At the ML-r2SCAN+rVV10 level, a-Sn-In-Zr-O (cation ratio Sn:In:Zr = 56:25:19) (remark: a learned potential made the glass) shows a mass density ρ_m of 6.42 g/cc.